Estimates, from a fitted model

For each compound: ML-estimated electron work function [electronvolts]; ML-estimated modulus of elasticity [GPa]; ML-estimated formation enthalpy [eV per atom]; ML-estimated thermal conductivity [W/(cm K)]; ML-estimated Debye temperature [K]
O₂PtZn, 5.4, 167, -1.09, 0.47, 353
CoNbSe₂, 4.8, 90, -0.72, 0.030, 243
NSe2, 4.8, 21.2, 0.46, 0.024, 159
Be0.08Zn0.92Se, 5.1, 79, -0.87, 0.060, 282
HoO, 2.9, 218, -3.12, 0.25, 361
PrAl₁.₁₇₂Ga₄.₆₈₈, 4.0, 98, -0.41, 0.22, 315
AgP₂Se₆Sn, 5.1, 34.4, -0.23, 0.012, 172
MgO₄Rb₂, 3.6, 47.6, -1.63, 0.013, 294
MnSe₄Tl₂Zr (C2/c, No. 15), 4.4, 41.1, -0.93, 0.0066, 166
Cs3P, 1.6, 13.6, -0.39, 0.0049, 108
Co₂K₂O₃, 2.9, 48.8, -1.43, 0.027, 285
Cs₂Mn₃S₄Se₂Sn, 4.1, 31.6, -1.05, 0.009, 185
La₂Mn₂Si₇, 3.9, 169, -0.52, 0.071, 407
CH5N2SnCl3 (Pm-3m), 5.0, 15.4, -0.48, 0.011, 202
SiTi₃, 3.9, 185, -0.52, 0.12, 436
BaBi₂Er₂Te₈Zn, 4.8, 50, -0.95, 0.0047, 173
Fe₀.₁₆Ir₀.₈₄ (Fm3̄m, No. 225), 5.3, 466, -0.03, 0.50, 382
AsMnTe₃, 4.8, 39.9, -0.26, 0.016, 169
Gd₀.₁₄Y₀.₈₆MgPt, 3.3, 81, -0.90, 0.14, 221
N8H9, 5.1, 16.2, 0.11, 0.038, 313
AlK₆Sb₃, 2.7, 19.6, -0.57, 0.0078, 171
Sm₁.₉₈In₀.₀₂Te₃, 4.5, 69, -1.63, 0.009, 202
Mn₀.₁Cu₀.₉, 4.5, 137, 0.02, 0.78, 326
Ge₂Ir, 4.8, 114, -0.29, 0.18, 255
BaFe₁.₈₉Co₀.₁₁As₂, 3.2, 99, -0.62, 0.022, 297
La0.94Pr0.06B5.87 (Pm-3m), 2.8, 290, -0.55, 0.9, 722
LaSn₂, 3.7, 78, -0.72, 0.12, 218
O₂SiTe₄ (P2₁/c, No. 14), 4.9, 39.0, -0.82, 0.014, 193
NiO₂Pd, 5.3, 158, -0.98, 0.46, 398
Sb₂W, 4.7, 169, 0.06, 0.10, 283
Ca₃Sb₇, 4.0, 54, -0.61, 0.08, 221
SiAl, 4.4, 117, 0.00, 0.23, 504